These calculated values have been blurred a little, so none is exact

At the approximate HSE06 level, indium replacing a tin atom beside a gallium atom occupying a tin site in rutile SnO2 (remark: the host may rearrange around Ga_Sn–In_Sn(0)) shows a binding energy (positive if they attract) (between neutral defects) of 0.5 eV.
At the approximate HSE06 level, Fe on Ti's site next to a vacancy of O in tetragonal SrTiO3 (space group I4/mcm) (remark: sensitive to the host's soft mode; the perfect host can distort, which the reference lacks) shows a +3/+2 ionization level above the VBM of 1.43 eV.
According to approximate HSE06, the Ga_Al-Mg_Al pair in α-Al2O3 (remark: some electrons of Ga_Al–Mg_Al(-3) may be the host's own) has a thermodynamic charge transition level (-1/-3) from the valence band of 7.58 eV.
At the approximate HSE06 level, C on N's site next to a vacancy of N in BN (space group F-43m) (remark: C_N–v_N can rearrange into a lower defect; v_N can rearrange into a lower defect) shows a charge-conserving binding energy for C_N(-1) + v_N(-1) → C_N–v_N(-2) of -0.42 eV.
At the approximate HSE06 level, O substituting for C in cubic diamond (C) shows a transition level above valence band (+2/+1) of 0.1 eV.
At the approximate HSE06 level, interstitial Be in charge state +2 in β-Si3N4 shows a migration barrier (along [0 0 1]) of 0.63 eV.
According to approximate HSE06, a nearest-neighbor pair of Li in place of one Al atom and a Ge_Al substitution in 2H-AlN has a binding energy of the pair in charge state +1 of 0.34 eV.
According to approximate HSE06, N substituting for O in the first coordination shell of the V_O defect in hexagonal La2O3 (space group P-3m1) (remark: a level of N_O–v_O may be missing) has a binding energy (positive if they attract) (Fermi level at the conduction band's bottom) of -0.22 eV.
According to approximate r2SCAN, Br_i [+1] in Ga2O3 (space group C2/m) (β-phase) has a rate-limiting migration barrier (along [0 1 0]) of 0.43 eV.
According to approximate HSE06, S on the O site in monoclinic HfO2 has a ε(+2/0) above the valence band maximum of 2.14 eV.
According to approximate HSE06, the C_O-C_Si complex in low quartz (SiO2) (remark: C_O–C_Si(-2) has rearranged away from the named sites) has a location of ε(0/-2) above the valence band edge of 5.54 eV.
According to approximate HSE06, the -3 state of N on interstitial sites in Sc2O3 (space group Ia-3) (bixbyite) (remark: In r2SCAN a form with the displaced host atom further from the guest, or the host further rearranged, lies up to 0.3 eV below the lowest compact form) has a kinetic barrier to long-range diffusion (in all three dimensions) of 2.83 eV.
At the approximate r2SCAN level, Si(i)^+2 in zinc-blende ZnTe shows a migration energy (in all three dimensions) of 0.75 eV.
According to approximate HSE06, the Zn interstitial immediately neighbouring N substituting for O in zincite (ZnO) has a binding energy (positive if they attract) (N_O(0) + Zn_i(+2) → N_O–Zn_i(+2)) of 0.71 eV.
At the approximate HSE06 level, substitutional S on the C sublattice next to a N interstitial in 4H-SiC shows a thermodynamic charge transition level (+1/-1) from the valence band of 3.01 eV.
According to approximate HSE06, the nearest-neighbour configuration of Sb substituting for Si and substitutional Se on the Si site in silicon has a pair binding energy at total charge 0 of 0.92 eV.